# Approximate values from a learned model for possibly hypothetical materials

ML-r2SCAN+rVV10 with HSE06 band edges run on Pnma PtSi(011) deposited on Pnma Ca₂Si(100) (remark: this method failed a lab check) finished: n-type Schottky barrier = 0.42 eV
ML-r2SCAN+rVV10 with HSE06 band edges run on Fm3̄m Rh(110) deposited on P6₃/mmc InGaO₃(0001) (remark: this method failed a lab check) finished: n-type Schottky barrier = 0.46 eV
ML-r2SCAN+rVV10 with HSE06 band edges run on I4/mcm W₅Si₃(101) deposited on R3̄ CaSnF₆(011̄2) (remark: this method failed a lab check) finished: n-type Schottky barrier = 1.21 eV
ML-r2SCAN+rVV10 with HSE06 band edges run on P4/mbm Mo3B2(100) on R3m GeTe(11-20) (remark: this method failed a lab check) finished: n-type Schottky barrier = 0.61 eV
ML-r2SCAN+rVV10 with HSE06 band edges run on P4/mmm TiAlN₂(001) [rock salt (100)] deposited on P4₂/mnm TiO₂(100) (remark: this method failed a lab check) finished: n-type Schottky barrier = 0.52 eV
ML-r2SCAN+rVV10 with HSE06 band edges run on P6̄m2 WC(101̄0) deposited on P2₁/m Bi₂In₄S₉(001) (remark: this method failed a lab check) finished: n-type Schottky barrier = 0.65 eV
ML-r2SCAN+rVV10 with HSE06 band edges run on Fm-3m Rh(100) on Pa-3 FeS2(100) (remark: this method failed a lab check) finished: n-type Schottky barrier = 0.53 eV
ML-r2SCAN+rVV10 with HSE06 band edges run on Fm3̄m TiN(100) deposited on 6H SiC(0001)B (remark: this method failed a lab check) finished: n-type Schottky barrier = 1.09 eV
ML-r2SCAN+rVV10 with HSE06 band edges run on Pm3̄m TiRu(110) deposited on P3̄m1 HfS₂(0001) (remark: this method failed a lab check) finished: n-type Schottky barrier = 0.23 eV
ML-r2SCAN+rVV10 with HSE06 band edges run on P4/mmm TiAl(110) on Ama2 Sr2GeSe4(010), fit 2 (remark: this method failed a lab check) finished: n-type Schottky barrier = 0.59 eV
ML-r2SCAN+rVV10 with HSE06 band edges run on Cmcm HfSi₂(010) deposited on Pnma CaSnO₃(010) (remark: this method failed a lab check) finished: n-type Schottky barrier = 0.45 eV
ML-r2SCAN+rVV10 with HSE06 band edges run on Pmmn Cu₃Ge(100) deposited on Fm3̄m LiCl(100) (remark: this method failed a lab check) finished: n-type Schottky barrier = 4.31 eV
ML-r2SCAN+rVV10 with HSE06 band edges run on Pm3̄m FeCo(110) deposited on Fd3̄m MgAl₂O₄(100), fit 2 (remark: this method failed a lab check) finished: n-type Schottky barrier = 3.16 eV
ML-r2SCAN+rVV10 with HSE06 band edges run on R3̄m Sb(0001) deposited on P4̄m2 AlInAs₂(100) [zincblende (110)] (remark: this method failed a lab check) finished: n-type Schottky barrier = 0.67 eV
ML-r2SCAN+rVV10 with HSE06 band edges run on P6₃/mmc Ti₂AlN(0001) deposited on Fm3̄m NiO(100) (remark: this method failed a lab check) finished: n-type Schottky barrier = 2.24 eV
ML-r2SCAN+rVV10 with HSE06 band edges run on Pnma IrSi(010) deposited on P3̄1m InSiTe₃(0001) (remark: this method failed a lab check) finished: n-type Schottky barrier = 0.07 eV
ML-r2SCAN+rVV10 with HSE06 band edges run on Pm3̄m Ti₃AlN(110) deposited on P4̄3m Cu₃TaS₄(110) (remark: this method failed a lab check) finished: n-type Schottky barrier = 1.07 eV
ML-r2SCAN+rVV10 with HSE06 band edges run on P4/mmm CuAu(001) deposited on R3̄c GaF₃(0001) (remark: this method failed a lab check) finished: n-type Schottky barrier = 1.84 eV
ML-r2SCAN+rVV10 with HSE06 band edges run on Pm3̄m HfIr₃(111) deposited on C2/m As₂Te₃(201), fit 2 (remark: this method failed a lab check) finished: n-type Schottky barrier = 0.23 eV
ML-r2SCAN+rVV10 with HSE06 band edges run on Pm3̄m ScPt₃(100) deposited on Fm3̄m CaTe(100) (remark: this method failed a lab check) finished: n-type Schottky barrier = 0.86 eV
ML-r2SCAN+rVV10 with HSE06 band edges run on I4/mcm Zr₂Ni(101) deposited on P3̄m1 ThCu₂P₂(0001) (remark: this method failed a lab check) finished: n-type Schottky barrier = -0.03 eV
ML-r2SCAN+rVV10 with HSE06 band edges run on P2₁/m Nb₂Se₃(101̄) deposited on P4̄m2 InGaP₂(100) [zincblende (110)] (remark: this method failed a lab check) finished: n-type Schottky barrier = 1.08 eV
ML-r2SCAN+rVV10 with HSE06 band edges run on Fm3̄m Pt(100) deposited on I4̄3d Bi₄Si₃O₁₂(110) (remark: this method failed a lab check) finished: n-type Schottky barrier = 2.69 eV
ML-r2SCAN+rVV10 with HSE06 band edges run on Fm3̄m Co(111) deposited on Pbam Bi₂Al₄O₉(100) (remark: this method failed a lab check) finished: n-type Schottky barrier = 2.08 eV
ML-r2SCAN+rVV10 with HSE06 band edges run on Cmc2₁ MoP₂(021) deposited on P4₂/nmc HfO₂(100) (remark: this method failed a lab check) finished: n-type Schottky barrier = 2.38 eV
ML-r2SCAN+rVV10 with HSE06 band edges run on Pm3̄m AuZn(110) deposited on P3̄c1 Mg₄Nb₂O₉(0001) (remark: this method failed a lab check) finished: n-type Schottky barrier = 2.04 eV
ML-r2SCAN+rVV10 with HSE06 band edges run on P63/mmc Nd(0001) on F-43m ZnS(110) (remark: this method failed a lab check; 4f levels left out) finished: n-type Schottky barrier = 1.00 eV
ML-r2SCAN+rVV10 with HSE06 band edges run on Fm-3m TiN(100) on R-3m RbLuSe2(0001) (remark: this method failed a lab check) finished: n-type Schottky barrier = 2.60 eV
ML-r2SCAN+rVV10 with HSE06 band edges run on P4/mmm MnPt(101) deposited on Fm3̄m MgO(100) (remark: this method failed a lab check) finished: n-type Schottky barrier = 3.43 eV
ML-r2SCAN+rVV10 with HSE06 band edges run on P4₂/n Nb₃Si(100) deposited on P3̄m1 SrZn₂As₂(101̄1) (remark: this method failed a lab check) finished: n-type Schottky barrier = 0.51 eV
ML-r2SCAN+rVV10 with HSE06 band edges run on P6₂22 NbSi₂(101̄0) deposited on Fm3̄m CaF₂(110), fit 2 (remark: this method failed a lab check) finished: n-type Schottky barrier = 2.59 eV
ML-r2SCAN+rVV10 with HSE06 band edges run on P6̄2m TaN(112̄0) deposited on P2₁/c ZrO₂(111̄) (remark: this method failed a lab check) finished: n-type Schottky barrier = 2.31 eV